Surrogate-model predictions

Compound	Functional	Remark	Result
Nb$_{2}$B$_{3}$(010) [Cmcm] deposited on Cr$_{3}$Si(100) [Pm$\bar{3}$n]	ML-predicted r²SCAN+rVV10	-	work per unit area to separate the interface into two free surfaces 5.45 J/m2
I4/mcm Co2B(101) on Immm RbO(001)	ML-predicted r²SCAN+rVV10	this method failed a lab check: work of separation	work per unit area to separate the interface into two free surfaces 0.44 J/m2
Sr$_{2}$Si(001) [Pnma] deposited on Cu$_{2}$CdSnS$_{4}$(001) [I$\bar{4}$2m]	ML-predicted r²SCAN+rVV10	-	work per unit area to separate the interface into two free surfaces 1.41 J/m2
NbAs(101) [I4$_{1}$md] deposited on CaPtO$_{3}$(001) [Cmcm]	ML-predicted r²SCAN+rVV10	this method failed a lab check: work of separation	work per unit area to separate the interface into two free surfaces 2.07 J/m2
I41/amd TiO2(101) on Fm-3m KI(100)	ML-predicted r²SCAN+rVV10	-	work per unit area to separate the interface into two free surfaces 0.47 J/m2
P-31m Ta2N(10-10) on P2/c MgWO4(110)	ML-predicted r²SCAN+rVV10	this method failed a lab check: work of separation	work per unit area to separate the interface into two free surfaces 2.01 J/m2
Ti$_{5}$Se$_{4}$(100) [I4/m] deposited on PbS(110) [Fm$\bar{3}$m]	ML-predicted r²SCAN+rVV10	this method failed a lab check: work of separation	work per unit area to separate the interface into two free surfaces 0.46 J/m2
LiPb(11$\bar{2}$0) [R$\bar{3}$m] deposited on NiAl(110) [Pm$\bar{3}$m]	ML-predicted r²SCAN+rVV10	-	work per unit area to separate the interface into two free surfaces 1.52 J/m2
Rh(111)/ζ-Fe2N-structured V$_{2}$C(110) interface	ML-predicted r²SCAN+rVV10	this method has passed no lab check, and failed one on pairs that react	reversible work per unit area to separate the interface into two free surfaces 5.27 J/m2
Sr(111) on ScB2(10−11) (aluminium diboride structure)	ML-predicted r²SCAN+rVV10	this method has passed no lab check, and failed one on pairs that react	reversible work per unit area to separate the interface into two free surfaces 1.56 J/m2
TaN(100) [Fm$\bar{3}$m] deposited on TmNiSb(100) [F$\bar{4}$3m]	ML-predicted r²SCAN+rVV10	this method failed a lab check: work of separation	work per unit area to separate the interface into two free surfaces 2.06 J/m2
Cu$_{3}$Au(111)/rock salt-structured TiN(110) interface	ML-predicted r²SCAN+rVV10	this method has passed no lab check, and failed one on pairs that react	reversible work per unit area to separate the interface into two free surfaces 2.57 J/m2
Au(110) [Fm$\bar{3}$m] deposited on CaCrO$_{4}$(100) [I4$_{1}$/amd]	ML-predicted r²SCAN+rVV10	this method failed a lab check: work of separation	work per unit area to separate the interface into two free surfaces 0.65 J/m2
MoSi$_{2}$(101) [I4/mmm] deposited on C(0001) [P6$_{3}$/mmc]	ML-predicted r²SCAN+rVV10	-	work per unit area to separate the interface into two free surfaces 0.38 J/m2
R-3m LiCoO2(0001) on Pnna SnWO4(010)	ML-predicted r²SCAN+rVV10	-	work per unit area to separate the interface into two free surfaces 1.12 J/m2
V$_{3}$Si(100) [Pm$\bar{3}$n] deposited on GeSe(100) [Pnma]	ML-predicted r²SCAN+rVV10	this method failed a lab check: work of separation	work per unit area to separate the interface into two free surfaces 2.46 J/m2